# Neural-network predictions

When AlAsSb (6.25% Sb)/InAlAs (31.25% In) grown on AlAs0.9375Sb0.0625(001) is calculated with ML-HSE06+SOC (remark: this method failed a lab check), the valence band discontinuity ΔEv (positive if higher in the first layer) is -0.14 eV. We ran ML-HSE06+SOC on CdS0.375Se0.625/GaSb on AlP0.1875Sb0.8125(001) (remark: this method failed a lab check) and found that its valence band discontinuity ΔEv (positive if higher in the first layer) is -1.64 eV. When AlGaAs (93.75% Al)/In0.125Al0.3125Ga0.5625As0.75P0.25 grown on In0.1875Ga0.8125As(001) is calculated with ML-HSE06+SOC (remark: this method failed a lab check), the valence band discontinuity ΔEv (positive if higher in the first layer) is -0.29 eV. When ZnTe/In0.0625Al0.0625Ga0.875Sb grown on InAs(001) is calculated with ML-HSE06+SOC (remark: this method failed a lab check), the valence band discontinuity ΔEv (positive if higher in the first layer) is -0.75 eV. We ran ML-HSE06+SOC on InN/AlGaN (6.25% Al) grown on GaN(0001) (remark: this method failed a lab check) and found that its valence band discontinuity ΔEv (positive if higher in the first layer) is 0.88 eV. When AlAsSb (6.25% Sb)/In0.4375Al0.5Ga0.0625P grown on GaAs(001) is calculated with ML-HSE06+SOC (remark: this method failed a lab check), the valence band discontinuity ΔEv (positive if higher in the first layer) is 0.39 eV. When InSb/GaAs0.1875P0.8125 on GaSb(110) is calculated with ML-HSE06+SOC (remark: this method failed a lab check), the valence band discontinuity ΔEv (positive if higher in the first layer) is 0.78 eV. We ran ML-HSE06+SOC on AlAsSb (56.25% Sb)/In0.875Ga0.125As0.8125P0.1875 grown on In0.25Ga0.75As(001) (remark: this method failed a lab check) and found that its valence band discontinuity ΔEv (positive if higher in the first layer) is 0.08 eV. We ran ML-HSE06+SOC on InAlN (31.25% In)/AlGaN (12.5% Al) grown on In0.1875Ga0.8125N(0001) (remark: this method failed a lab check) and found that its valence band discontinuity ΔEv (positive if higher in the first layer) is -0.09 eV. We ran ML-HSE06+SOC on In0.3125Al0.3125Ga0.375Sb/In0.625Ga0.375As0.875Sb0.125 grown on InP(001) (remark: this method failed a lab check) and found that its valence band discontinuity ΔEv (positive if higher in the first layer) is 0.64 eV. When InAlAs (12.5% In)/InGaAs (50% In) grown on In0.3125Al0.6875As(110) is calculated with ML-HSE06+SOC (remark: this method failed a lab check), the valence band discontinuity ΔEv (positive if higher in the first layer) is -0.51 eV. We ran ML-HSE06+SOC on InAlN (6.25% In)/AlGaN (37.5% Al) grown on AlN(0001) (remark: this method failed a lab check) and found that its valence band discontinuity ΔEv (positive if higher in the first layer) is -0.39 eV.